Surrogate-model predictions for known or invented materials (not simulated directly)

ML-r²SCAN with HSE06's shift run on amorphous indium-germanium-selenium (5 at.% In, 4 at.% Ge and 91 at.% Se) (remark: a learned potential made the glass; this method failed a lab check) finished: estimated Tauc optical gap = 1.42 eV